Formula	Symmetry	System	Theory	Remark	Result
Zn(0001) on HfO2(001) (baddeleyite structure)	-	-	ML-r2SCAN+rVV10 with HSE06 band edges	-	n-type barrier height 1.33 eV
Cs3TlAgAs12P6N11	C2/c	-	ML-hybrid DFT (HSE06)	-	predicted energy band gap 2.27 eV
Ca3MgGe4O12	Pmmm	-	ML-r2SCAN+U+rVV10	-	shear modulus G 115 GPa
strontium tantalum oxide SrTa2O4	Pbcm	Ta and Sr on each other's sites, charge: 0	ML-DFT (r2SCAN)	-	E_f (close antisite pair) 8.20 eV
BeHgCa2S4	I-42m	(103) surface	ML-r2SCAN+rVV10	-	surface energy σ 0.60 J m⁻²
MnAg3Al4	P4/mmm	(001) surface	ML-DFT (r2SCAN)	-	ΔE_C* (r2SCAN) 3.41 eV
a-Bi33Te42S25	-	-	ML-DFT (r2SCAN)	a learned potential made the glass	dielectric constant κ (static) 32.9
Si7Pb2W3O25	Pm	temperature: 300	ML-DFT (r2SCAN)	-	directionally averaged lattice thermal conductivity κl at 300 K for a monoisotopic composition (Peierls–Boltzmann equation, r2SCAN) 1.13 W m⁻¹ K⁻¹
Pd15CoB16S32	P-4	-	ML-DFT (r2SCAN)	-	ion-clamped dielectric constant (r²SCAN) 11.9
1L MoS2 in contact with TiSe2	-	-	ML-r2SCAN+rVV10 with HSE06 band edges	this method failed a lab check	n-type barrier height 1.24 eV
potassium scandium zirconium nitride KSc6Zr2N9	Cmmm	-	ML-DFT (r2SCAN)	-	electronic part of the relative permittivity (εel) 8.8
a-Ge14Si8Se68S10	-	-	an ML model of a learned potential	-	mass density 3.53 g/cc
CaZrO3(001)/Ni(001) interface	-	-	ML-r2SCAN+rVV10 with HSE06 band edges	-	n-type barrier height 1.85 eV
YInS2	C2	-	ML-r2SCAN and r2SCAN+rVV10	-	electronic part of the relative permittivity (εel) 8.7
BiMgVO5	P21/c	Si on V's site	ML-r2SCAN with HSE06 band edges	further charges may be stable	acceptor level (0/−) above Ev 1.11 eV
Zn2Te3O8	C2/c	Ho on Zn's site, in the growth that favours it most	ML-r2SCAN with HSE06 band edges	further charges may be stable	defect formation energy with EF halfway between the VBM and CBM 0.94 eV
InSc2BiSb2	I-4m2	(112) surface	ML-r2SCAN+rVV10	-	surface energy σ 0.76 J m⁻²
(010) CaBiMnFeS6 surface	Pc	-	an ML model of the study of adsorption in HSE06 (starting from r2SCAN's structures)	-	ΔE_H* (HSE06) -0.50 eV
InAs0.125P0.875/MgSe heterostructure on a (001) InP substrate	-	-	ML-HSE06 with spin–orbit coupling	this method failed a lab check	conduction-band edge of MgSe above that of InAs0.125P0.875 0.84 eV
CH6Cl6N3Sb	P21/c	-	ML-r2SCAN+rVV10	-	effective mass of electrons 1.71 m_0
Er2O2Se(01-11)/NaHoS2(10-14) heterojunction, fit 2	-	-	ML-r2SCAN+rVV10 with HSE06 band edges	4f levels left out	valence-band edge of Er2O2Se above that of NaHoS2 0.62 eV
CaAs2O6	P-31m	oxygen-site nitrogen	ML-r2SCAN with HSE06 band edges	further charges may be stable	donor level (+/0) above Ev 1.26 eV
In4Sn3O12(01-1)/NbRuSb(110) heterojunction, fit 2	-	-	ML-r2SCAN+rVV10 with HSE06 band edges	-	valence-band edge of In4Sn3O12 above that of NbRuSb -2.76 eV
Ni with Y in solid solution (700 K)	-	-	ML-DFT (r2SCAN)	-	grain-boundary segregation free energy ΔG_seg -1.68 eV